LiBr (100)/Ca$_{4}$Sb$_{2}$O (001) by ML-r²SCAN+rVV10 with HSE06 band edges → VBO (LiBr − Ca$_{4}$Sb$_{2}$O) -3.3 eV
NbZn2Sb3O12 (Pna21) by ML-r²SCAN+rVV10 → shear modulus 93 GPa
Co$_{15}$Hg$_{4}$Ru$_{2}$ (R3) by ML-r²SCAN → ω$_{p}$ 4.0 eV
Ca$_{3}$Eu$_{12}$YGa (P4/nbm) by ML-r²SCAN → ω$_{p}$ 1.2 eV